Surrogate-model predictions

P-6m2 WC(10-10)/Fd-3m ZnCr2O4(100) stack | ML-predicted r²SCAN+rVV10 (remark: this method failed a lab check: work of separation) | work of separation: 1.9 J m-2
Pa-3 PdAs2(100) on Imma BaPbO3(121) | ML-predicted r²SCAN+rVV10 (remark: this method failed a lab check: work of separation) | work of separation: 1.5 J m-2